Estimated by a model fitted to DFT

At the ML-estimated r2SCAN+rVV10 level, TaO₂(110) covered by Gd₂BiO₂(001) shows a work per unit area to separate the interface into two free surfaces of 2.5 J m⁻².
At the ML-estimated r2SCAN+rVV10 level, HoNiSb(110) covered by β-W(110) (remark: this method failed a lab check: work of separation) shows a work per unit area to separate the interface into two free surfaces of 3.2 J m⁻².
According to ML-estimated r2SCAN+rVV10, Cu₃Sn(001) covered by Nb(110) has a work per unit area to separate the interface into two free surfaces of 3.1 J m⁻².
According to ML-estimated r2SCAN+rVV10, VB₂(101̄1) covered by AuZn(111) has a work per unit area to separate the interface into two free surfaces of 2.2 J m⁻².
According to ML-estimated r2SCAN+rVV10, La(001) on N-ended TaN(10−12) (tungsten carbide structure) (remark: this method has passed no lab check, and failed one on pairs that react) has a reversible work per unit area to separate the interface into two free surfaces of 3.3 J m⁻².
According to ML-estimated r2SCAN+rVV10, CuAu(101) covered by Pd₄Se(100) has a work per unit area to separate the interface into two free surfaces of 3 J m⁻².
According to ML-estimated r2SCAN+rVV10, Gd₃BiO₃(100) covered by Ti₃AlN(110) (remark: this method failed a lab check: work of separation) has a work per unit area to separate the interface into two free surfaces of 2.9 J m⁻².
According to ML-estimated r2SCAN+rVV10, NdMg₂(100) covered by FeAl₃Si₂(100) has a work per unit area to separate the interface into two free surfaces of 2.3 J m⁻².
At the ML-estimated r2SCAN+rVV10 level, ZnGa₂O₄(100) covered by LaMg(100) (remark: this method failed a lab check: work of separation) shows a work per unit area to separate the interface into two free surfaces of 4.1 J m⁻².
According to ML-estimated r2SCAN+rVV10, Fm-3m ZrN(100) on I4/mmm Ba2ZnN2(101) (remark: this method failed a lab check: work of separation) has a work per unit area to separate the interface into two free surfaces of 1.1 J m⁻².
At the ML-estimated r2SCAN+rVV10 level, CoF₂(100) covered by TiO₂(101) (P4₂/mnm) shows a work per unit area to separate the interface into two free surfaces of 1.7 J m⁻².
At the ML-estimated r2SCAN+rVV10 level, Pm-3m HfRu(110) on P-4m2 HgCdTe2(100) [zincblende (110)] (remark: this method failed a lab check: work of separation) shows a work per unit area to separate the interface into two free surfaces of 2 J m⁻².
At the ML-estimated r2SCAN+rVV10 level, CaMgC₂O₆(101̄4) covered by PtS(112) shows a work per unit area to separate the interface into two free surfaces of 1.1 J m⁻².
At the ML-estimated r2SCAN+rVV10 level, TaMoN(001) covered by Y₂BiO₂(001) shows a work per unit area to separate the interface into two free surfaces of 1.7 J m⁻².
According to ML-estimated r2SCAN+rVV10, CaMg₂Sb₂(0001) covered by LiTl(111) (remark: this method failed a lab check: work of separation) has a work per unit area to separate the interface into two free surfaces of 1.1 J m⁻².
According to ML-estimated r2SCAN+rVV10, FeNi(001) covered by TbHg(110) has a work per unit area to separate the interface into two free surfaces of 3.1 J m⁻².
At the ML-estimated r2SCAN+rVV10 level, Pt₅Se₄(001) covered by NbAu₂(101̄1) shows a work per unit area to separate the interface into two free surfaces of 2 J m⁻².
According to ML-estimated r2SCAN+rVV10, P-6m2 MoC(11-20) on Pnma NiSi(111) has a work per unit area to separate the interface into two free surfaces of 3.8 J m⁻².
According to ML-estimated r2SCAN+rVV10, BaNb₂O₆(001) covered by ZrTe₃(001) (remark: this method failed a lab check: work of separation) has a work per unit area to separate the interface into two free surfaces of 0.4 J m⁻².
According to ML-estimated r2SCAN+rVV10, Pnma PtSi(101) on F-43m ZnSe(111)A (remark: this method failed a lab check: work of separation) has a work per unit area to separate the interface into two free surfaces of 1 J m⁻².
At the ML-estimated r2SCAN+rVV10 level, Pm-3m BaMoO3(100) on Fdd2 Sr3As4(110) (remark: this method failed a lab check: work of separation) shows a work per unit area to separate the interface into two free surfaces of 1.4 J m⁻².
According to ML-estimated r2SCAN+rVV10, LiF(100) covered by ZnCr₂O₄(100) has a work per unit area to separate the interface into two free surfaces of 0.5 J m⁻².
At the ML-estimated r2SCAN+rVV10 level, NdGaO₃(100) covered by Nb₃Sn(110) (remark: this method failed a lab check: work of separation) shows a work per unit area to separate the interface into two free surfaces of 2.9 J m⁻².
At the ML-estimated r2SCAN+rVV10 level, Zr₃Al₃C₅(0001) covered by Ni₃Sn₄(201̄) shows a work per unit area to separate the interface into two free surfaces of 2.4 J m⁻².
According to ML-estimated r2SCAN+rVV10, OsSb₂(010) covered by Ti₈Se₃(201̄) (remark: this method failed a lab check: work of separation) has a work per unit area to separate the interface into two free surfaces of 3.5 J m⁻².
At the ML-estimated r2SCAN+rVV10 level, Nb₂Se(100) covered by LaSn₃(110) shows a work per unit area to separate the interface into two free surfaces of 1.5 J m⁻².
According to ML-estimated r2SCAN+rVV10, Cmcm ZrGe2(010) on Pm-3m Sr3BiN(110) (remark: this method failed a lab check: work of separation) has a work per unit area to separate the interface into two free surfaces of 1.1 J m⁻².
At the ML-estimated r2SCAN+rVV10 level, LaGa₂(101̄2) covered by YbHg(110) shows a work per unit area to separate the interface into two free surfaces of 1.9 J m⁻².
At the ML-estimated r2SCAN+rVV10 level, PdGa(111) covered by W₂C(101) shows a work per unit area to separate the interface into two free surfaces of 3.7 J m⁻².
According to ML-estimated r2SCAN+rVV10, Pnnm CuSe2(101) on C2/m TiO(20-1) has a work per unit area to separate the interface into two free surfaces of 2.8 J m⁻².
At the ML-estimated r2SCAN+rVV10 level, I4/mmm In(101) on Fm-3m ScSe(100) shows a work per unit area to separate the interface into two free surfaces of 0.9 J m⁻².
According to ML-estimated r2SCAN+rVV10, TiSi₂(111) (Fddd) covered by TiW(100) [bcc (100)] has a work per unit area to separate the interface into two free surfaces of 4 J m⁻².